Estimates for ideal, clean interfaces

Task: estimate the surrogate r2SCAN+rVV10 result for P4/mbm Mo3B2(201) deposited on P42/mnm CrO2(110).
Answer: ideal work of separation 2.7 J/m²

Task: estimate the surrogate r2SCAN+rVV10 result for P-3m1 TiTe2(0001) deposited on P4/mmm CoPt(001).
Answer: ideal work of separation 1.5 J/m²

Q: What does surrogate r2SCAN+rVV10 give for I4/m Nb4N5(001) deposited on Pm-3m Ca3SnO(100) (remark: this method failed a lab check: work of separation)?
A: The ideal work of separation is 1.5 J/m².

Q: What does surrogate r2SCAN+rVV10 give for I4/mcm Co2B(110) deposited on R-3c AlF3(01-12) (remark: this method failed a lab check: work of separation)?
A: The ideal work of separation is 0.8 J/m².